These calculated values have been blurred a little, so none is exact

- Hf0.5Zr0.5O2 in hafnia's polar orthorhombic form, with Hf and Zr in alternate (001) planes, V_O-V_O complex: approximate HSE06 binding energy (positive if they attract) (Fermi level at the conduction band's bottom) 0.23 eV
- CaF2 in Fm-3m, migration of interstitial W, fluorite-type, charge +2: approximate HSE06 (remark: 4 of the search's elastic bands or relaxations gave no result, which could hide a lower path; r2SCAN's barrier changed by -0.58 eV from the smaller supercell to the larger, so it may not be converged in the cell's size; The program warned of excitonic_instability at the lowest form or on the highest hop, so an electronic state may not be the lowest; At the highest saddle the closed shell isn't the lowest electronic state) migration barrier (in all three dimensions) 3.73 eV
- monoclinic HfO2 in P21/c, nearest-neighbour configuration of Y occupying one Hf site and a single Y atom replacing Hf: approximate HSE06 -1/-2 level, VBM-referenced 0.76 eV
- monoclinic ZrO2, Al on the Zr site next to a F interstitial: approximate HSE06 (remark: Al_Zr–F_i(0) can rearrange into a lower defect; Al_Zr–F_i can rearrange into a lower defect) ε(0/-2) − E_V 2.35 eV
- β-Ga2O3 in C2/m, Fe_Ga-Li_Ga complex: approximate HSE06 binding energy for Fe_Ga(0) + Li_Ga(+1) → Fe_Ga–Li_Ga(+1) 0.02 eV
- β-Si3N4 in P63/m, Hf substituting for Si in the first coordination shell of Hf occupying one Si site: approximate HSE06 binding energy of the neutral pair -0.47 eV
- wurtzite AlN, extra, interstitial nitrogen atom: approximate HSE06 position of the +1/0 level above the VBM 2.19 eV
- zinc-blende GaAs, silicon substituting for gallium beside selenium on the arsenic site: approximate HSE06 transition level above valence band (+2/0) 0.79 eV
- MgO in Fm-3m, complex of substitutional Na on the Mg sublattice and the O vacancy: approximate HSE06 energy of the +1/0 transition above the valence band top 3.19 eV
- BAs, Cu in interstitial configuration in charge state +1, zinc-blende: approximate r2SCAN long-range migration barrier (in all three dimensions) 1.21 eV
- tungstenite (WS2) in P63/mmc, N substituting for S immediately neighbouring the V_W defect: approximate HSE06 complex binding energy for total charge -2 0.01 eV
- LaAlO3 in R-3c, F hopping via vacancies, rhombohedral, on O's site, paired with a vacancy of O, charge +1: approximate r2SCAN (remark: At the highest saddle the closed shell isn't the lowest electronic state) kinetic barrier to long-range diffusion (in all three dimensions) 3.34 eV
- Y3Al5O12 in Ia-3d, Mo migration by the interstitial mechanism, garnet, charge +2, unpaired electrons: 2: approximate r2SCAN migration energy (in all three dimensions) 1.26 eV
- silicon, gold in place of one silicon atom paired with interstitial silicon: approximate HSE06 (remark: Au_Si–Si_i(+1) has rearranged away from the named sites) ε(+1/-1) − E_V 0.85 eV
- bixbyite In2O3 in Ia-3, C occupying one O site adjacent to a vacancy on the O sublattice: approximate HSE06 (remark: C_O–v_O(+6) may not be converged; the host may rearrange around C_O–v_O(+4)) thermodynamic +6/+4 level above the valence band 1.41 eV
- α-Al2O3 in R-3c, F on the O sublattice and the F_O substitutional defect on neighbouring sites: approximate HSE06 binding energy of the neutral pair 2.6 eV